Estimates for ideal, clean interfaces

crystal; theory; work of separation [J m-2]
Cmcm NbB(001) on Pnnm Pd2B(010); ML-r2SCAN+rVV10; 3.62
MoS2 (0001) [P63/mmc]/SnS2 (0001) [P-3m1] stack; ML-r2SCAN+rVV10; 0.27